Estimated by a model fitted to DFT

With surrogate r²SCAN+rVV10, we obtain for RuO2 (110)/ZnTe (110) (remark: this method failed a lab check: work of separation) a work per unit area to separate the interface into two free surfaces of 0.68 J m⁻².

Calculations on Rb2S (110)/LuNiSb (110) with surrogate r²SCAN+rVV10 yield a work per unit area to separate the interface into two free surfaces of 1.03 J m⁻².